Estimates, from a fitted model

Columns: ML-estimated static dielectric constant ε_s; ML-estimated formation enthalpy [eV/atom]
Mg2ZnHgO4 9.1, -2.1
KNdSiO$_4$ 12.1, -3.3
Nd0.3Y0.7FeO3 25.4, -2.8
CaBe3Ti4O12 168, -3.2
K$_2$La$_2$H$_3$C$_4$N$_9$ 9.0, -0.63
BaTiSO$_6$ 15.3, -2.6
Ba2MgTi2O7 21.9, -3.3
Y$_3$Cd$_3$BrO$_7$ 14.2, -2.7
Bi$_{0.3}$Y$_{0.7}$TaO$_4$ 36.7, -3.1
CaGe$_3$Pb$_2$O$_9$ 22.1, -2.0
C3 O13 Sm1 Sr3 V1 10.5, -2.6
Ca$_4$Nd$_{0.8}$Gd$_{0.2}$B$_3$O$_{10}$ 10.8, -3.3
Sb$_{0.2}$Bi$_{0.8}$ScO$_3$ (space group Pnma, No. 62) 41.4, -2.5
Na$_2$Cd(SeO$_3$)$_2$ 8.3, -1.4
PbSn$_{0.43}$Ti$_{0.57}$O$_3$ 749, -2.1
Al$_2$NdO$_4$Cl 10.1, -3.4
Ba$_2$Si$_2$NiO$_7$ 8.8, -3.0
AgTa$_{0.88}$Nb$_{0.12}$O$_3$ 349, -2.2
Be$_{0.5}$Mg$_{0.5}$O 8.7, -3.1
CoCuSe$_2$ 15.4, -0.33
Ba2Si2PdS7 9.1, -1.4
Al0.48In0.52N 10.2, -0.8
BaSnGeO$_5$ 12.2, -2.4
SrTaO$_2$P 41.7, -2.5